Hf3Mo electrode on amorphous HfO2, with 4.5 interfacial O atoms per nm² | ML-r²SCAN (remark: a learned potential made the glass) | unrelaxed work of adhesion 3.55 J m⁻²
AgPt electrode on amorphous Al2O3 | ML-r²SCAN (remark: a learned potential made the glass) | unrelaxed work of adhesion 0.81 J m⁻²
Ti3Pd electrode on amorphous HfO2 | ML-r²SCAN (remark: a learned potential made the glass) | unrelaxed work of adhesion 3.66 J m⁻²
largely disordered Ti3Ba on amorphous Al2O3 | ML-r²SCAN (remark: a learned potential made the glass) | unrelaxed work of adhesion 3.42 J m⁻²
Mg3Hf electrode on amorphous SiO2 | ML-r²SCAN (remark: a learned potential made the glass) | unrelaxed work of adhesion 1.19 J m⁻²
largely disordered TiZr on amorphous Al2O3 | ML-r²SCAN (remark: a learned potential made the glass) | unrelaxed work of adhesion 4.36 J m⁻²
Zn3Zr electrode on amorphous HfO2 | ML-r²SCAN (remark: a learned potential made the glass) | unrelaxed work of adhesion 1.67 J m⁻²
largely disordered Pd3Be on amorphous Al2O3 | ML-r²SCAN (remark: a learned potential made the glass) | unrelaxed work of adhesion 1.63 J m⁻²
Zn3Ag electrode on amorphous HfO2 | ML-r²SCAN (remark: a learned potential made the glass) | unrelaxed work of adhesion 0.80 J m⁻²
crystalline Ag3Nb electrode on amorphous Al2O3, with 7 interfacial O atoms per nm² | ML-r²SCAN (remark: a learned potential made the glass) | unrelaxed work of adhesion 2.80 J m⁻²
Re3W electrode on amorphous Al2O3 | ML-r²SCAN (remark: a learned potential made the glass) | unrelaxed work of adhesion 2.39 J m⁻²
crystalline HfTi electrode on amorphous HfO2 | ML-r²SCAN (remark: a learned potential made the glass) | unrelaxed work of adhesion 4.27 J m⁻²
Fe3Zn electrode on amorphous Al2O3 | ML-r²SCAN (remark: a learned potential made the glass) | unrelaxed work of adhesion 1.17 J m⁻²
crystalline NbZrC2 electrode on amorphous Al2O3, with 2 interfacial O atoms per nm² | ML-r²SCAN (remark: a learned potential made the glass) | unrelaxed work of adhesion 2.76 J m⁻²
CdNb on amorphous Al2O3 with 4.5 O/nm² between them | ML-r²SCAN (remark: a learned potential made the glass) | unrelaxed work of adhesion 2.15 J m⁻²
CuSr electrode on amorphous ZrO2 | ML-r²SCAN (remark: a learned potential made the glass) | unrelaxed work of adhesion 2.57 J m⁻²